Values estimated by a neural network for materials that may not exist

ML-r²SCAN with HSE06 band edges gives Sn on Mg's site in Mg2SnO4 (Imma) (in the growth that favours it most) (remark: further charges may be stable) a formation energy with the Fermi level at midgap of -1.0 eV.
ML-r²SCAN with HSE06 band edges gives S on O's site in Pb3P6O6N8 (P-3) (in the growth that favours it most) (remark: further charges may be stable) a formation energy with the Fermi level at midgap of 1.2 eV.
ML-r²SCAN with HSE06 band edges gives an Al interstitial (Al_i) in aluminum tungsten oxide Al2WO6 (Pca21) (in the growth environment that most promotes this defect) (remark: further charges may be stable) a formation energy with the Fermi level at midgap of -1.5 eV.
ML-r²SCAN+rVV10 with HSE06 band edges predicts that a Mn-on-Cu substitution (MnCu) in CdCu2GeTeSe3 (Cm) (in the growth environment that most promotes this defect) (remark: further charges may be stable) has a formation energy with the Fermi level at midgap of 0.4 eV.
ML-r²SCAN+rVV10 with HSE06 band edges predicts that a P-on-Si substitution (PSi) in CdCuAgSiTe4 (I-4) (in the growth environment that most promotes this defect) (remark: further charges may be stable) has a formation energy with the Fermi level at midgap of 1.5 eV.
ML-r²SCAN with HSE06 band edges predicts that a H interstitial (H_i) in Al5C3N (P63mc) (in the growth environment that most promotes this defect) (remark: further charges may be stable) has a formation energy with the Fermi level at midgap of 1.0 eV.
ML-r²SCAN with HSE06 band edges gives a vacancy on the H sublattice (VH) in InSO4H (P-1) (in the growth environment that most promotes this defect) (remark: further charges may be stable) a formation energy with the Fermi level at midgap of 1.0 eV.
ML-r²SCAN with HSE06 band edges gives a vacancy on the Gd sublattice (VGd) in Gd2O2BrCl (P4mm) (in the growth environment that most promotes this defect) (remark: further charges may be stable) a formation energy with the Fermi level at midgap of 1.7 eV.